1. NiTa2O5 (space group Cmcm, orthorhombic), (010) surface plane: ML-r2SCAN+rVV10 electron work function 4.39 eV
2. Zr2SrZnO6 (space group Cmmm, orthorhombic): ML-r²SCAN electron band mass 0.70 m0
3. ScPSe3S (space group P-1, triclinic), (013) surface plane: ML-r2SCAN+rVV10 valence band maximum below the vacuum level 6.15 eV
4. Pd8InV4Dy (space group P-1, triclinic): ML-r²SCAN enthalpy of formation -0.44 eV/atom
5. W2SeS3 (space group Pm, monoclinic), N_{S}: ML-HSE (remark: further charges may be stable) acceptor level (0/-) above Ev 0.11 eV
6. PbHfxSn1−xO3 (x = 0.25)/LaAlxIn1−xO3 (x = 0.75) grown on KNbO3(001): an ML model of a dielectric-dependent hybrid + SOC (remark: this method failed a lab check) conduction band discontinuity ΔEc (positive if higher in LaAl0.75In0.25O3) 2.29 eV
7. cubic CaS (100) grown on tetragonal TiAlN2 (001) [rock salt (100)]: ML-r2SCAN+rVV10 (remark: this method failed a lab check) W_sep 0.98 J m⁻²
8. TiCa5N4F2 (space group Amm2, orthorhombic): ML-r²SCAN compression modulus 83 GPa
9. NiAl(110) on MgTiO3(0001) (ilmenite structure): ML-r2SCAN+rVV10 with HSE06 band edges n-SBH 1.34 eV
10. Ta4TiAlLa4KO20 (space group P-1, triclinic): ML-r²SCAN electron band mass 2.57 m0
11. Ga4BaO7 (space group P312, trigonal): ML-r2SCAN+rVV10 electron band mass 0.34 m0
12. zinc-blende BeTe (110)/rock-salt MgO (100) interface: ML-r2SCAN+rVV10 with HSE06 band edges valence band discontinuity ΔEv (positive if higher in BeTe) 0.78 eV